Fe3Si on CdS(000-1) by ML-r2SCAN meta-GGA => interface energy 1.56 J/m²
ZrNi3 on Si(001), with segregated Te by ML-r2SCAN meta-GGA => interface energy 0.47 J/m²
TaMoN on 6H-SiC(0001) by ML-r2SCAN meta-GGA => interface energy 0.31 J/m²
NiAl on AlGaN2(000-1) by ML-r2SCAN meta-GGA => interface energy 1.35 J/m²
GaAs (110)/Er₅Ga₃ interface by ML-r2SCAN meta-GGA => interface energy -1.23 J/m²
AlN (10-10)/Ca₂N interface by ML-r2SCAN meta-GGA => interface energy 1.33 J/m²
AlGaN₂ (000-1)/ReSi interface by ML-r2SCAN meta-GGA => interface energy 1.25 J/m²
Zn on 6H-SiC(000-1) by ML-r2SCAN meta-GGA => interface energy 1.64 J/m²
ScP on c-BN(110) by ML-r2SCAN meta-GGA => interface energy 3.05 J/m²
ZnO (10-10)/CoSi interface by ML-r2SCAN meta-GGA => interface energy 1.64 J/m²
c-BN (110)/Sm interface by ML-r2SCAN meta-GGA => interface energy 1.48 J/m²
Cd₂SeTe (001)/Zr₃Cu₄Si₂ interface by ML-r2SCAN meta-GGA => interface energy 0.07 J/m²
ZnO (10-10)/ZrNi₂Si₂ interface by ML-r2SCAN meta-GGA => interface energy 0.13 J/m²
CdSe (10-10)/AuSb₂ interface by ML-r2SCAN meta-GGA => interface energy 0.60 J/m²
Lu5Si3 on Si(001), with segregated W by ML-r2SCAN meta-GGA => interface energy 0.96 J/m²
Si (111)/RuGa interface, with B segregation by ML-r2SCAN meta-GGA => interface energy 0.14 J/m²